ML-r2SCAN with HSE06 band edges gives O-terminated diamond(100) with a LaPt2 overlayer (remark: this method failed a lab check) an electron barrier of 4.08 eV. ML-r2SCAN with HSE06 band edges gives Cd2SeTe(110) with a Zr3Cu4Si2 overlayer (remark: this method failed a lab check) an electron barrier of -0.26 eV. ML-r2SCAN with HSE06 band edges predicts that 3C-SiC(100) with a CoSi overlayer (remark: this method failed a lab check) has an electron barrier of 0.50 eV. ML-r2SCAN with HSE06 band edges gives AlP(001) with a Hf2Au overlayer (remark: this method failed a lab check) an electron barrier of 0.42 eV. ML-r2SCAN with HSE06 band edges gives AlGaSb2(001) with a Sc3RuC4 overlayer (remark: this method failed a lab check) an electron barrier of 0.30 eV. ML-r2SCAN with HSE06 band edges predicts that InGaAs2(110) with an YC2 overlayer (remark: this method failed a lab check) has an electron barrier of -0.20 eV. ML-r2SCAN with HSE06 band edges predicts that ZnO(0001) with a FePt overlayer (remark: this method failed a lab check) has an electron barrier of 0.44 eV. ML-r2SCAN with HSE06 band edges predicts that ZnO(0001) with an OsO2 overlayer (remark: this method failed a lab check) has an electron barrier of 0.98 eV. ML-r2SCAN with HSE06 band edges predicts that InGaP2(110) with a TaIr3 overlayer (remark: this method failed a lab check) has an electron barrier of 0.73 eV. ML-r2SCAN with HSE06 band edges predicts that Ge(111) with a Nb2AlC overlayer (remark: this method failed a lab check) has an electron barrier of 0.48 eV. ML-r2SCAN with HSE06 band edges predicts that diamond(100) with a Zr2Ga overlayer (remark: this method failed a lab check) has an electron barrier of 3.94 eV. ML-r2SCAN with HSE06 band edges predicts that 6H-SiC(0001) with a Mo2B overlayer (remark: this method failed a lab check) has an electron barrier of 0.90 eV.